crystal  method  remark  conduction band offset (barrier for electrons) [eV]
amorphous Al0.9Zr0.1O1.55 on Ge  ML-r2SCAN with hybrid band edges  a learned potential made the glass; this method failed a lab check  2.9
a-TmO1.09N0.27 on Si  ML-r2SCAN with hybrid band edges  a learned potential made the glass; this method failed a lab check; 4f levels left out  1.3
a-V2O5 on 1L WSe2  ML-r2SCAN with hybrid band edges  a learned potential made the glass; this method failed a lab check  -0.6
a-Mg0.6Nb0.4O1.16N0.29 on 4H-SiC  ML-r2SCAN with hybrid band edges  a learned potential made the glass; this method failed a lab check  -0.4
a-Si0.8Sc0.2O1.9 on 1L MoS2  ML-r2SCAN with hybrid band edges  a learned potential made the glass; this method failed a lab check  2.9
amorphous Ta0.6Si0.4O2.3 on 4H-SiC  ML-r2SCAN with hybrid band edges  a learned potential made the glass; this method failed a lab check  0.8
a-Zn0.6Y0.4O0.73N0.31 on 4H-SiC  ML-r2SCAN with hybrid band edges  a learned potential made the glass; this method failed a lab check  -1.2
a-Si0.9Y0.1O1.95 on Si  ML-r2SCAN with hybrid band edges  a learned potential made the glass; this method failed a lab check  2.9